Estimated by a model fitted to DFT

According to ML-HSE, a defect pair of vanadium in an interstitial position and sodium replacing hafnium in monoclinic hafnium dioxide has an association energy for (Na_Hf–vanadiumᵢ)[+3] from Na_Hf[0] + vanadiumᵢ[+3] (isolated defects minus complex) of 0.83 eV.
At the ML-predicted HSE06 level, Mg occupying one Zr site and Be occupying one Zr site on neighbouring sites in monoclinic ZrO2 shows a binding energy (positive if they attract) (between neutral defects) of 1.4 eV.
At the ML-estimated HSE06 level, an interstitial Fe atom next to Ta substituting for Ga in wurtzite GaN in P63mc shows a binding energy (positive if they attract) (Fermi level at the conduction band's bottom) of 0.65 eV.
At the estimated HSE06 level, a K interstitial beside an extra, interstitial C atom in 4H-SiC shows a binding energy (positive if they attract) (C_i(-2) + K_i(+1) → C_i–K_i(-1)) of 2.01 eV.